{"compound": "Ge/In0.3125Al0.6875As0.9375P0.0625 on InP(001)", "method": "ML-HSE06 + spin-orbit coupling", "remark": "this method failed a lab check", "VBO (first layer − the second layer) [eV]": 0.99}
{"compound": "Si0.40625Ge0.5625Sn0.03125/SiGe (68.75% Ge) heterostructure (substrate: Si(001))", "method": "ML-HSE06 + spin-orbit coupling", "remark": "this method failed a lab check", "VBO (first layer − the second layer) [eV]": -0.01}
{"compound": "InGaAs (62.5% In)/MgSeTe (18.75% Te) heterostructure (substrate: InP(001))", "method": "ML-HSE06 + spin-orbit coupling", "remark": "this method failed a lab check", "VBO (first layer − the second layer) [eV]": 1.25}
{"compound": "SiGe (43.75% Ge)/Al0.75Ga0.25As0.625P0.375 heterostructure (substrate: InP(001))", "method": "ML-HSE06 + spin-orbit coupling", "remark": "this method failed a lab check", "VBO (first layer − the second layer) [eV]": 0.63}
{"compound": "HgCdS (37.5% Hg)/InAlAs (68.75% In) heterostructure (substrate: Hg0.375Cd0.625S(001))", "method": "ML-HSE06 + spin-orbit coupling", "remark": "this method failed a lab check", "VBO (first layer − the second layer) [eV]": -0.90}
{"compound": "HgZnS (50% Hg)/In0.0625Al0.6875Ga0.25As heterostructure (substrate: GaAs(001))", "method": "ML-HSE06 + spin-orbit coupling", "remark": "this method failed a lab check", "VBO (first layer − the second layer) [eV]": -0.73}
{"compound": "Hg0.4375Cd0.25Mg0.3125Te/Zn0.375Cd0.625Te on CdTe(001)", "method": "ML-HSE06 + spin-orbit coupling", "remark": "this method failed a lab check", "VBO (first layer − the second layer) [eV]": -0.03}
{"compound": "In0.5Al0.125Ga0.375As/AlGaAs (50% Al) heterostructure (substrate: GaAs(001))", "method": "ML-HSE06 + spin-orbit coupling", "remark": "this method failed a lab check", "VBO (first layer − the second layer) [eV]": 0.39}
{"compound": "InGaN (25% In)/In0.1875Al0.375Ga0.4375N heterostructure (substrate: GaN(0001))", "method": "ML-HSE06 + spin-orbit coupling", "remark": "this method failed a lab check", "VBO (first layer − the second layer) [eV]": 0.32}
{"compound": "CdSe/ZnSeTe (75% Te) heterostructure (substrate: GaSb(110))", "method": "ML-HSE06 + spin-orbit coupling", "remark": "this method failed a lab check", "VBO (first layer − the second layer) [eV]": -0.68}
{"compound": "InGaAs (81.25% In)/In0.375Ga0.625As0.5625Sb0.4375 heterostructure (substrate: GaSb(001))", "method": "ML-HSE06 + spin-orbit coupling", "remark": "this method failed a lab check", "VBO (first layer − the second layer) [eV]": -0.30}
{"compound": "AlP0.4375Sb0.5625/MgSe on InP(001)", "method": "ML-HSE06 + spin-orbit coupling", "remark": "this method failed a lab check", "VBO (first layer − the second layer) [eV]": 2.00}